crystal, symmetry, system, theory, remark, result
tetragonal Ti₁₁Pd₂₁, "P4/mmm, no. 123", -, ML-DFT-r2SCAN, -, bulk modulus B_0 178 GPa
GaN with an a-Ta₀.₉Dy₀.₁O₂.₄ overlayer, -, -, ML-r2SCAN with hybrid band edges, a learned potential made the glass; this method failed a lab check; 4f levels left out, CBO (barrier for electrons) 1.3 eV
interface of In₀.₂₅Ga₀.₇₅As₀.₈₇₅Sb₀.₁₂₅ with In₀.₃₁₂₅Al₀.₆₈₇₅As₀.₁₈₇₅P₀.₈₁₂₅ (substrate: GaAs(110)), -, -, ML-HSE06+SOC, this method failed a lab check, VBO (first layer − the second layer) 1.1 eV
tetragonal Sr₂ZnN₂, "I4/mmm, no. 139", point defect Li_Zn, ML-DFT-HSE06, further charges may be stable, ε(0/1-) − E_v 0.3 eV
Cu3Si3B2, R-3, -, ML-DFT-r2SCAN, -, bare plasma frequency ω_pl 3.6 eV
CsAg(CO3)La, P-6c2, -, ML-r2SCAN+U and HSE06, -, ε(0) 10
LiAlH4, Pnc2, (013) surface, ML-DFT-r2SCAN, -, IP 6.2 eV
NaH (100) on RbNdS₂ (101̄4), -, -, ML-r2SCAN+rVV10 with HSE06 band edges, 4f levels left out, VBO (film − the substrate) -0.4 eV
tetragonal Ca₅Au₂Sb, "I4/mcm, no. 140", -, ML-DFT-r2SCAN, -, room-temperature resistivity 65 μΩ·cm
tetragonal K₂S (potassium sulfide), "I4/mmm, no. 139", -, ML-r2SCAN+rVV10, without LO-TO splitting, highest optical phonon frequency at Γ 185 1/cm
Pt₃Sn (111) on top of ZnGa₂O₄ (001), -, -, ML-r2SCAN+rVV10, this method failed a lab check, separation work 1.2 J m-2
monoclinic CsFe₂(HSeO₃)(SeO₃)₃, "P2, no. 3", -, ML-r2SCAN+U, -, electron effective mass 23 m₀
C2H6BaN4O5, P21/c, -, ML-r2SCAN+rVV10, -, estimated electronic band gap 4.5 eV
Sc₂Pt deposited on ZnO (101̄0), -, -, ML-DFT-r2SCAN, -, interface energy per unit area -4.7 J m-2
Na6SrF8, Fm-3m, -, ML-r2SCAN+rVV10, -, electron effective mass 0.6 m₀
"LaTaO₄ (100) on GaSb (110), lattice match 2", -, -, ML-r2SCAN+rVV10 with HSE06 band edges, -, VBO (film − the substrate) -3.8 eV
orthorhombic Hf₅Mg₆Sb₆Pd₁₅, "Pmmm, no. 47", (0 0 1) slab, ML-DFT-r2SCAN, -, adsorption energy E_ads of Cl at the r2SCAN level -1.2 eV
"amorphous SiO₂/HfO₂ with a mixed-oxide dipole layer (50% Gd, 50% Ga)", -, -, ML-DFT-r2SCAN, a learned potential made the glass; this method failed a lab check; the HfO2 is largely crystalline, threshold-voltage change (ΔV_TH) -0.21 V
Cr (100)/single-layer HfS₂, -, -, ML-r2SCAN+rVV10, -, work of separation without relaxation 3.3 J m-2
monoclinic Zn₄MnOSe₄, "Cm, no. 8", -, ML-DFT-r2SCAN, without LO-TO splitting, highest optical phonon frequency at Γ 441 1/cm
trigonal SiO₂ (silica), "P3₂21, no. 154", point defect N_O, ML-PBE0, further charges may be stable, ε(0/1-) − E_v 4.3 eV
amorphous Zr70W30 oxide, -, -, ML-DFT-r2SCAN, a learned potential made the glass, zero-frequency dielectric constant 19
Sn(100) on Ti2N(101) (anti-rutile structure), -, -, ML-r2SCAN+rVV10, this method failed a lab check, separation work 2.4 J m-2
monoclinic CuScSnS₃, "P2₁/m, no. 11", -, ML-r2SCAN+D4, -, E_form -1.1 eV/atom
interface of AlAs₀.₅₆₂₅P₀.₄₃₇₅ with In₀.₁₂₅Al₀.₃₁₂₅Ga₀.₅₆₂₅As₀.₈₁₂₅P₀.₁₈₇₅ (substrate: GaAs(001)), -, -, ML-HSE06+SOC, this method failed a lab check, CBO (second layer − the first layer) 0.4 eV
I4/mcm TiSb2(110) on Cmc21 Bi2GeO5(110), -, -, ML-r2SCAN+rVV10 with HSE06 band edges, this method failed a lab check, E_c − E_F at the interface 0.5 eV
cubic CoCuBe₆, "Fm3̄m, no. 225", -, ML-DFT-r2SCAN, -, E_form -0.1 eV/atom
Mn3Fe4V6O24, P-1, -, ML-r2SCAN+U+rVV10, without LO-TO splitting, highest optical phonon frequency at Γ 951 1/cm
GaTe, P63/mmc, O on Te's site, ML-DFT-HSE06, further charges may be stable, ε(0/1-) − E_v 0.8 eV
orthorhombic InZr₅N₆, "C222, no. 21", -, ML-DFT-r2SCAN, -, room-temperature resistivity 45 μΩ·cm
tetragonal La₃Yb₂Ru₄, "I4/mmm, no. 139", (0 0 1) slab, ML-DFT-r2SCAN, -, surface energy γ 0.6 J m-2
crystalline CuZrC2 on amorphous HfO2, -, -, ML-DFT-r2SCAN, a learned potential made the glass, ideal work of separation with unrelaxed surfaces 2.4 J m-2